Estimates for ideal, clean interfaces

NiTiO$_{3}$(0001) (R-3) with a LaMg$_{2}$(100) (Fd-3m) overlayer; estimated r2SCAN+rVV10 (remark: this method failed a lab check: work of separation); work of separation 2.48 J/m²
Imm2 SrSi6N8(110) on P63mc AlN(10-10); estimated r2SCAN+rVV10; work of separation 2.05 J/m²